Estimated by a model fitted to DFT

a cubic calcium pyroniobate (110)/cubic gallium antimonide (110) stack was studied in ML-predicted r2SCAN+rVV10, where its work of separation equals 0.41 J m⁻².

a tetragonal Cr5B3 (001)/cubic Co2FeAl (110) stack was studied in ML-predicted r2SCAN+rVV10, where its work of separation equals 5.15 J m⁻².

Within ML-predicted r2SCAN+rVV10, R-3m PtCoO2(01-12) on Pnma NiSi(001) is found to have a work of separation of 2.59 J m⁻².

a cubic potassium hexachloropalladate(IV) (111)/hexagonal CaAgP (0001) stack was studied in ML-predicted r2SCAN+rVV10, where its work of separation equals 1.45 J m⁻².

Within ML-predicted r2SCAN+rVV10, Os(0001) on Ti5Si3(10−10) (Mn5Si3 structure) (remark: this method has passed no lab check, and failed one on pairs that react) is found to have a work of separation of 5.52 J m⁻².

a cubic LaRh2 (111)/rhombohedral Sb2Te2Se (0001) stack was studied in ML-predicted r2SCAN+rVV10 (remark: this method failed a lab check: work of separation), where its work of separation equals 1.42 J m⁻².

Within ML-predicted r2SCAN+rVV10, a cubic copper (111)/cubic V3Sb (111) stack is found to have a work of separation of 3.08 J m⁻².

Within ML-predicted r2SCAN+rVV10, Pm-3m HoTl(100) on Pm-3m Mg3NF3(100) (remark: this method failed a lab check: work of separation) is found to have a work of separation of 1.25 J m⁻².

Within ML-predicted r2SCAN+rVV10, Zr-ended zirconium tin carbide (0001) (211 MAX structure) covered by iron (110) (remark: this method has passed no lab check, and failed one on pairs that react) is found to have a work of separation of 4.4 J m⁻².

Within ML-predicted r2SCAN+rVV10, a cubic cobalt monosilicide (100)/hexagonal osmium (0001) stack is found to have a work of separation of 4.31 J m⁻².

Within ML-predicted r2SCAN+rVV10, Fm-3m TiN(100) on P-3m1 CaMg2As2(0001) (remark: this method failed a lab check: work of separation) is found to have a work of separation of 0.81 J m⁻².

aluminum fluoride (11−20) (rhombohedral trifluoride structure) covered by lead (111) was studied in ML-predicted r2SCAN+rVV10 (remark: this method failed a lab check: a work of adhesion's change between two substrates), where its work of separation equals 0.24 J m⁻².

Within ML-predicted r2SCAN+rVV10, an orthorhombic calcium titanate (001)/tetragonal barium orthoplumbate (110) stack is found to have a work of separation of 1.24 J m⁻².

P63/mmc SrIn2P2(0001) on Pnma Sr3SiO(100) was studied in ML-predicted r2SCAN+rVV10, where its work of separation equals 1.37 J m⁻².

a cubic MgSe2 (100)/tetragonal barium hydride chloride (001) stack was studied in ML-predicted r2SCAN+rVV10, where its work of separation equals 0.54 J m⁻².

Within ML-predicted r2SCAN+rVV10, a cubic gold (111)/rhombohedral barium hexafluorotitanate (11-20) stack (remark: this method failed a lab check: work of separation) is found to have a work of separation of 0.32 J m⁻².

Within ML-predicted r2SCAN+rVV10, a rhombohedral antimony triiodide (0001)/hexagonal lithium arsenide (0001) stack is found to have a work of separation of 0.49 J m⁻².

Within ML-predicted r2SCAN+rVV10, an orthorhombic Y4C5 (010)/cubic lead selenide (111) stack (remark: this method failed a lab check: work of separation) is found to have a work of separation of 1.33 J m⁻².

a trigonal titanium diselenide (0001)/cubic cobalt disilicide (110) stack was studied in ML-predicted r2SCAN+rVV10, where its work of separation equals 1.02 J m⁻².

a rhombohedral lanthanum aluminate (0001)/rhombohedral sodium bismuthate (0001) stack was studied in ML-predicted r2SCAN+rVV10, where its work of separation equals 0.91 J m⁻².

Cmc21 HfGeTe4(010) on Fm-3m K2SiF6(110) was studied in ML-predicted r2SCAN+rVV10, where its work of separation equals 0.16 J m⁻².

an orthorhombic Cu2SnTe3 (010)/rhombohedral chromia (0001) stack was studied in ML-predicted r2SCAN+rVV10 (remark: this method failed a lab check: work of separation), where its work of separation equals 0.57 J m⁻².

Within ML-predicted r2SCAN+rVV10, a cubic hafnium oxide (111)/cubic copper(I) iodide (100) stack is found to have a work of separation of 0.41 J m⁻².

Within ML-predicted r2SCAN+rVV10, Pnma LaRhO3(100) on Fd-3m La2Hf2O7(110) is found to have a work of separation of 1.42 J m⁻².

dimolybdenum nitride (001) (anti-anatase structure) covered by ruthenium aluminide (110) was studied in ML-predicted r2SCAN+rVV10 (remark: this method has passed no lab check, and failed one on pairs that react), where its work of separation equals 3.77 J m⁻².

a cubic barium zirconate (110)/tetragonal magnesium silicon arsenide (101) stack was studied in ML-predicted r2SCAN+rVV10, where its work of separation equals 1.19 J m⁻².

Within ML-predicted r2SCAN+rVV10, an orthorhombic Pd3S (001)/tetragonal Rb2CaH4 (001) stack (remark: this method failed a lab check: work of separation) is found to have a work of separation of 1.35 J m⁻².

a cubic lanthanum monotelluride (100)/cubic LaMg2 (110) stack was studied in ML-predicted r2SCAN+rVV10, where its work of separation equals 1.05 J m⁻².

Within ML-predicted r2SCAN+rVV10, a rhombohedral Zr3O (0001)/trigonal aluminum phosphate (0001) stack (remark: this method failed a lab check: work of separation) is found to have a work of separation of 2.45 J m⁻².

a cubic cobalt (110)/cubic lead (100) stack was studied in ML-predicted r2SCAN+rVV10, where its work of separation equals 2.38 J m⁻².

an orthorhombic Pt2Ge3 (100)/monoclinic vanadium pentoxide (001) stack was studied in ML-predicted r2SCAN+rVV10 (remark: this method failed a lab check: work of separation), where its work of separation equals 1.66 J m⁻².

a cubic hafnium nitride (100)/cubic molybdenum (110) stack was studied in ML-predicted r2SCAN+rVV10, where its work of separation equals 3.7 J m⁻².